Estimates from a network trained on simulations for possibly hypothetical materials

According to an ML model of a dielectric-dependent hybrid + spin-orbit coupling, a SrSn0.25Zr0.75O3/PbTiO3 heterostructure (substrate: SrTiO3(001)) (remark: this method failed a lab check) has a valence band step from the second layer to the first layer of -1.7 eV.

At the ML-PBEsol+U level, BaAg(CO3)2 (No. 7) (remark: without LO-TO splitting) shows a highest phonon wavenumber at q = 0 (without LO–TO splitting) of 1482 cm^-1.

According to ML-r2SCAN+rVV10 with HSE06 band edges, the Cu(111)/1L SnSe2 junction (remark: this method failed a lab check) has an n-type barrier height of 0.0 eV.

According to ML-HSE, CaMo2TiO4 (No. 2) has an estimated bandgap of 0.2 eV.